# Properties predicted by machine learning for materials that may not exist (not simulated directly)

## Sr2Ag6GaGe in C2/m
ML-r2SCAN results
ΔH_f: -0.21 eV/atom

## Ti5Te4/AlN (000-1)
ML-r²SCAN with HSE06 band edges results
remark: this method failed a lab check
φ_Bn: 2.21 eV

## PbCa3Lu8O16(011) surface in Pmc21
ML-r2SCAN results
ionization potential: 4.83 eV

## monolayer MoTe2 on Cu3Au(111)
ML-r²SCAN+rVV10 with HSE06 band edges results
remark: this method failed a lab check
φ_Bn: 0.54 eV